Machine-learning estimates, not calculations

| formula | functional | remark | work of separation [J/m^2] |
|---|---|---|---|
| Mo(110) coating on Si2N2O(110) | estimated r2SCAN+rVV10 | this method failed its lab check | 2.53 |
| Pm-3m ScAl3(110)/P4/mmm NbIr(110) interface | estimated r2SCAN+rVV10 | - | 4.06 |